Formula	Symmetry	System	Method	Remark	Result
Li6B6H42C7N8	R3m	-	ML-r2SCAN+rVV10	without LO-TO splitting	top optical phonon 3568 cm⁻¹
amorphous Ti77Si17Sr6 oxide	-	-	ML-r2SCAN+rVV10	a learned potential made the glass	formation energy -3.25 eV/atom
bismuth aluminum oxide (Bi5Al2O12)	C2/m	-	ML-HSE06	-	predicted band gap 0.00 eV
Rh(111) on HfSi2(111) (C49 structure)	-	-	ML-r2SCAN+rVV10	this method failed a lab check	work of separation 4.62 J/m²
cubic NaBr(100) on an orthorhombic P(010) substrate	-	-	ML-r2SCAN+rVV10 with HSE06 band edges	-	valence offset (film less substrate) -2.31 eV
a-TeO2-PbO (molar ratio 51:49)	-	-	ML-r2SCAN with HSE06's shift	a learned potential made the glass; this method failed a lab check	predicted Tauc gap 3.41 eV
intermetallic BaNiBi4(1 1 2) surface	Cmcm	-	ML-RPBE	-	surface energy 0.22 J/m²
BiGaO3/Sr0.5Ca0.5Zr0.5Ti0.5O3, pseudomorphic on La0.5Bi0.5Al0.75Sc0.25O3(001)	-	-	an ML model of a dielectric-dependent hybrid+SOC	this method failed a lab check	hole barrier from the first layer into the second 1.27 eV
Ho/AlN(0001) Schottky junction	-	-	ML-r2SCAN with HSE06 band edges	this method failed a lab check; 4f levels left out	electron barrier 2.06 eV
gallium bismuth telluride (Ga4Bi2Te9)	P2_1/c	-	ML-HSE06	-	predicted band gap 1.25 eV
radium strontium tantalum oxide (Ra3SrTa2O9)	P-3m1	-	ML-r2SCAN+U	-	hole mass 2.82 m_e
Th8C7O	Fm-3m	-	ML-r2SCANh	-	predicted band gap 0.00 eV
Ca(OH)F	Pmn21	-	ML-r2SCAN	-	mean electron mass 0.54 electron masses
AgGaS2	I-42d	Si on Ga's site	ML-HSE06	further charges may be stable	transition level above valence band (+1/0) 2.27 eV
praseodymium copper silicide (PrCu4Si2)	P4_2/mnm	(2 1 1) facet	an ML model of the study of adsorption in HSE06 (starting from r2SCAN's structures)	-	adsorption energy of CO by HSE06 -1.05 eV
ordered Cs0.5K0.5O2(0 1 1) surface	P1	-	ML-r2SCAN+U+rVV10	-	ionization potential 3.61 eV
Na2YIO6	C2/c	-	ML-HSE06	-	predicted band gap 4.25 eV
ErS/Si(001) Schottky junction	-	-	ML-r2SCAN with HSE06 band edges	this method failed a lab check; 4f levels left out	electron barrier 0.50 eV
cubic LaMg2(100) deposited on cubic CdTe(110)	-	-	ML-r2SCAN+rVV10 with HSE06 band edges	this method failed a lab check	electron barrier 0.08 eV
intermetallic La2Pt3Ga	Pmm2	-	ML-r2SCAN	-	predicted band gap 0.00 eV
ordered AlSb0.125As0.875	F-43m	paired As-on-Sb and Sb-on-As antisites, charge: 0	ML-r2SCAN	-	energy to exchange two nearby atoms -0.33 eV
Zn0.5625Cd0.4375S0.5625Te0.4375/In0.875Ga0.125As0.375P0.625, pseudomorphic on InP(110)	-	-	ML-HSE06+SOC	this method failed a lab check	hole barrier from the first layer into the second -0.29 eV
Ta63Ge26Sb11 metallic glass	-	-	ML-r2SCAN with HSE06's shift	a learned potential made the glass; this method failed a lab check	predicted Tauc gap 2.57 eV
Ni	P6_3/mmc	dilute solid solution of manganese	ML-r2SCAN	-	heat of solution from its element -0.47 eV